amorphous Si42Al36Sr22 oxynitride with 9% N
functional: ML-r2SCAN+rVV10
remark: a learned potential made the glass
mean bond length ⟨d⟩: 2.01 angstrom

amorphous Ge30Na9As61
functional: ML-r2SCAN+rVV10
remark: a learned potential made the glass
mean bond length ⟨d⟩: 2.53 angstrom